Predictions of a model fitted to DFT for real and hypothetical materials (not simulated directly):

## monoclinic LaCaB$_5$O$_{10}$ [P2$_1$/c, no. 14]
ML-r²SCAN results
electronic dielectric constant: 3.03

## rhombohedral LiBa$_3$CeCaCd$_4$As$_7$ [R3m, no. 160]
ML-r²SCAN results
ε$_∞$ (r2SCAN): 11.7

## monoclinic ZrTiWO$_7$ [P2$_1$/c, no. 14]
ML-r²SCAN results
ε$_∞$ (r2SCAN): 5.00

## Na8CdIn6TiO16 [P2/m]
ML-r²SCAN results
ε$_∞$ (r2SCAN): 3.68

## rhombohedral Al$_2$GaGe$_3$Bi$_3$O$_{15}$ [R$\bar{3}$, no. 148]
ML-HSE06 results
electronic dielectric constant: 4.07

## Ce2LuIn6Br15 [R-3]
ML-HSE06 results
electronic dielectric constant: 4.00

## orthorhombic YbCoO$_3$
ML-HSE06 results
electronic dielectric constant: 5.52

## rhombohedral Sc(H$_2$PO$_4$)$_3$ [R3c, no. 161]
ML-HSE06 results
electronic dielectric constant: 2.25

## NaTl2YCl6 [Pnnm]
ML-r2SCAN and r2SCAN+rVV10 results
electronic dielectric constant: 3.26

## beta-BaV$_2$(P$_2$O$_7$)$_2$
ML-HSE06 results
electronic dielectric constant: 2.86

## triclinic AlAs$_2$S$_4$ [P1, no. 1]
ML-HSE06 results
electronic dielectric constant: 6.45

## cubic YPdAs [F$\bar{4}$3m, no. 216]
ML-HSE06 results
electronic dielectric constant: 15.3

## orthorhombic LuTh$_2$ZrN$_5$ [Cmc2$_1$, no. 36]
ML-r²SCAN results
ε$_∞$ (r2SCAN): 9.2

## CsSc3Tl3RhF16 [I-42m]
ML-r²SCAN results
electronic dielectric constant: 2.75

## triclinic ordered TlZn$_{0.5}$Cd$_{2.5}$Te$_{2.5}$S$_{2.5}$ [P$\bar{1}$, no. 2]
ML-r²SCAN results
ε$_∞$ (r2SCAN): 8.3

## CsS3Br2 [P-1]
ML-r²SCAN results
ε$_∞$ (r2SCAN): 4.02

## tetragonal Fe$_2$OS [P4mm, no. 99]
ML-r2SCAN+rVV10 and HSE06 results
electronic dielectric constant: 7.71

## Ba2TiGeO6 [Fm-3m]
ML-HSE06 results
electronic dielectric constant: 4.86

## monoclinic CsHo(CO$_3$)$_2$ [C2/c, no. 15]
ML-r²SCAN results
electronic dielectric constant: 2.76

## wurtzite LiCl
ML-r²SCAN results
ε$_∞$ (r2SCAN): 2.40

## trigonal BaLaPO$_5$ [P3$_1$21, no. 152]
ML-r²SCAN results
electronic dielectric constant: 3.21

## orthorhombic ZnAl$_2$GeN$_4$ [Pmn2$_1$, no. 31]
ML-r²SCAN results
ε$_∞$ (r2SCAN): 4.72

## triclinic CaC$_6$H$_2$O$_4$N$_2$·2H$_2$O [P$\bar{1}$, no. 2]
ML-r2SCAN and r2SCAN+rVV10 results
electronic dielectric constant: 2.81

## monoclinic Mn$_2$TeS$_6$ [C2/m, no. 12]
ML-r²SCAN results
ε$_∞$ (r2SCAN): 16.9